ML estimates

Compound  Space group  System  Functional  Remark  ε(+1/0) − Ev [eV]
elemental silicon  Fd-3m  substitutional beryllium impurity  ML-HSE06  further charges may be stable  0.0